Estimates, from a fitted model

For each compound: ML-estimated band gap [eV]; ML-estimated volume per atom [Å³ per atom]; ML-estimated formation enthalpy [eV atom⁻¹]; ML-estimated highest phonon frequency [cm⁻¹]
Be2Cr0.03P0.97N3 4.7, 8.0, -1.18, 1081
GdSFe0.92Ho0.08O2 1.6, 14.9, -2.50, 613
Ga1.59Sb0.41Se0.3 0.66, 23, -0.22, 219
K3Ag9(PSe4)4 2.0, 25, -0.39, 426
Na0.92Li0.08AlV2O7 3.0, 12.4, -2.61, 1023
W0.92Mo0.08S2 2.1, 17.7, -0.90, 458
(NH4)2TeF6 4.6, 10.1, -1.04, 2650
K2Sn2Se5 1.9, 31, -0.81, 252
AsCaFO3 5.4, 13.5, -2.57, 908
Cr2V2S2O13 2.5, 12.1, -2.03, 1231
BaZr2Ag2GeS8 2.0, 22, -1.27, 417
Fd-3m MnIr2O4 2.0, 11.7, -1.18, 640
Ag5.94Ba6Sn1.06S16 1.9, 25, -1.15, 385
Ca4Ge3S9Cl2 3.0, 24, -1.51, 446
Cu2GeSe2.68S0.32 1.0, 21, -0.30, 338
Dy2W2.7Mo0.3O12 3.5, 13.9, -2.73, 1001
Si0.08Se0.92 1.9, 29, -0.10, 485
Rb6MgO4 2.7, 22, -1.53, 401
La2SnTe5 0.15, 32, -1.24, 161
AsCsO4Sr 5.3, 17.6, -2.40, 870
Nd1.7Bi0.3S3 1.8, 23, -2.02, 323
Cl2O 2.8, 22, 0.02, 853
La2BeO4 5.5, 13.2, -3.54, 811
Eu2CrInTe5 0.61, 31, -1.01, 200